{"compound": "Fm-3m CaF2(110) on Fm-3m BaS(100)", "method": "ML-r2SCAN+rVV10 with HSE06 band edges", "valence-band edge of the film above that of the substrate [eV]": -4.5}
{"compound": "cubic potassium selenide (111)/orthorhombic BiGaO3 (010) heterostructure", "method": "ML-r2SCAN+rVV10 with HSE06 band edges", "valence-band edge of the film above that of the substrate [eV]": 0.8}
{"compound": "I-42m Zr3GeO8(001) on P63/mmc MoTe2(0001)", "method": "ML-r2SCAN+rVV10 with HSE06 band edges", "valence-band edge of the film above that of the substrate [eV]": -3.4}
{"compound": "hexagonal CaIn2P2 (0001)/tetragonal copper aluminum disulfide (101) heterostructure", "method": "ML-r2SCAN+rVV10 with HSE06 band edges", "valence-band edge of the film above that of the substrate [eV]": 1.3}
{"compound": "trigonal aluminum phosphate (10-10)/orthorhombic Sr2Sn (001) heterostructure", "method": "ML-r2SCAN+rVV10 with HSE06 band edges", "valence-band edge of the film above that of the substrate [eV]": -6.5}
{"compound": "orthorhombic tantalum(V) nitride (001)/tetragonal CZTS (001) heterostructure", "method": "ML-r2SCAN+rVV10 with HSE06 band edges", "valence-band edge of the film above that of the substrate [eV]": -0.7}
{"compound": "P21/c TlAsS2(001) on Pnna GeAsSe(001)", "method": "ML-r2SCAN+rVV10 with HSE06 band edges", "valence-band edge of the film above that of the substrate [eV]": 0.5}
{"compound": "cubic magnesium sulfide (100)/cubic cesium chloride (110) heterostructure", "method": "ML-r2SCAN+rVV10 with HSE06 band edges", "valence-band edge of the film above that of the substrate [eV]": 2.0}
{"compound": "Fd-3m C(110) on Fm-3m PbSe(100), fit 2", "method": "ML-r2SCAN+rVV10 with HSE06 band edges", "valence-band edge of the film above that of the substrate [eV]": -1.4}
{"compound": "cubic argon (111)/monoclinic alumina (100) heterostructure", "method": "ML-r2SCAN+rVV10 with HSE06 band edges", "valence-band edge of the film above that of the substrate [eV]": -3.3}
{"compound": "P-3m1 CaI2(0001) on Pnma PtSe(100)", "method": "ML-r2SCAN+rVV10 with HSE06 band edges", "valence-band edge of the film above that of the substrate [eV]": -1.6}
{"compound": "Imma MgB7(011) on P-3m1 CaCd2As2(10-11)", "method": "ML-r2SCAN+rVV10 with HSE06 band edges", "valence-band edge of the film above that of the substrate [eV]": -0.4}
{"compound": "cubic cesium tellurium chloride (111)/cubic indium arsenide (110) heterostructure", "method": "ML-r2SCAN+rVV10 with HSE06 band edges", "valence-band edge of the film above that of the substrate [eV]": -2.2}
{"compound": "rhombohedral alumina (01-12)/tetragonal boron arsenate (100) heterostructure", "method": "ML-r2SCAN+rVV10 with HSE06 band edges", "valence-band edge of the film above that of the substrate [eV]": 1.7}
{"compound": "Fm-3m Cs2PbCl6(111) on Pnma SrV2O6(100)", "method": "ML-r2SCAN+rVV10 with HSE06 band edges", "valence-band edge of the film above that of the substrate [eV]": 2.1}
{"compound": "cubic sodium chloride (100)/rhombohedral KErTe2 (10-14) heterostructure", "method": "ML-r2SCAN+rVV10 with HSE06 band edges", "remark": "4f levels left out", "valence-band edge of the film above that of the substrate [eV]": -3.9}
{"compound": "cubic barium selenide (100)/rhombohedral RbHoSe2 (10-14) heterostructure", "method": "ML-r2SCAN+rVV10 with HSE06 band edges", "remark": "4f levels left out", "valence-band edge of the film above that of the substrate [eV]": -0.3}
{"compound": "P43212 ZnP2(001) on F-43m InP(100), fit 2", "method": "ML-r2SCAN+rVV10 with HSE06 band edges", "valence-band edge of the film above that of the substrate [eV]": -0.3}
{"compound": "monoclinic bismuth disulfide (10-1)/cubic lanthanum oxide (110) heterostructure", "method": "ML-r2SCAN+rVV10 with HSE06 band edges", "valence-band edge of the film above that of the substrate [eV]": 1.4}
{"compound": "cubic boron phosphide (110)/tetragonal lead titanate (100) heterostructure", "method": "ML-r2SCAN+rVV10 with HSE06 band edges", "valence-band edge of the film above that of the substrate [eV]": 1.4}
{"compound": "orthorhombic magnesium dititanate (110)/cubic carbon (110) heterostructure", "method": "ML-r2SCAN+rVV10 with HSE06 band edges", "valence-band edge of the film above that of the substrate [eV]": -2.0}
{"compound": "Fm-3m KF(100) on R-3m AgScO2(01-12), fit 2", "method": "ML-r2SCAN+rVV10 with HSE06 band edges", "valence-band edge of the film above that of the substrate [eV]": -3.8}
{"compound": "cubic calcium fluoride (110)/hexagonal Ba4Ta2O9 (0001) heterostructure", "method": "ML-r2SCAN+rVV10 with HSE06 band edges", "valence-band edge of the film above that of the substrate [eV]": -3.2}
{"compound": "tetragonal barium hydride chloride (001)/tetragonal RbAgO (101) heterostructure", "method": "ML-r2SCAN+rVV10 with HSE06 band edges", "valence-band edge of the film above that of the substrate [eV]": -1.4}
{"compound": "Pnma Ca2SiO4(100) on Pm-3m LaAlO3(110)", "method": "ML-r2SCAN+rVV10 with HSE06 band edges", "valence-band edge of the film above that of the substrate [eV]": -0.2}
{"compound": "Pnma GdScO3(100) on I-42d AgAlSe2(101)", "method": "ML-r2SCAN+rVV10 with HSE06 band edges", "remark": "4f levels left out", "valence-band edge of the film above that of the substrate [eV]": -2.1}
{"compound": "rhombohedral cadmium cyanamide (01-12)/tetragonal silver indium selenide (101) heterostructure, fit 2", "method": "ML-r2SCAN+rVV10 with HSE06 band edges", "valence-band edge of the film above that of the substrate [eV]": -0.4}
{"compound": "rhombohedral bismuth selenide (0001)/rhombohedral Ca2PI (10-14) heterostructure", "method": "ML-r2SCAN+rVV10 with HSE06 band edges", "valence-band edge of the film above that of the substrate [eV]": -0.7}
{"compound": "Fm-3m KF(100) on Fdd2 Sr3As4(110)", "method": "ML-r2SCAN+rVV10 with HSE06 band edges", "valence-band edge of the film above that of the substrate [eV]": -5.4}
{"compound": "R-3 BaSnF6(01-12) on Cmc21 K2Se3(100)", "method": "ML-r2SCAN+rVV10 with HSE06 band edges", "valence-band edge of the film above that of the substrate [eV]": -5.4}
{"compound": "P-3m1 MgI2(0001) on P21/m Zn3Mo2O9(001)", "method": "ML-r2SCAN+rVV10 with HSE06 band edges", "valence-band edge of the film above that of the substrate [eV]": 0.5}
{"compound": "R-3m GeSb2Te4(0001) on Pnnm InS(101)", "method": "ML-r2SCAN+rVV10 with HSE06 band edges", "valence-band edge of the film above that of the substrate [eV]": 0.6}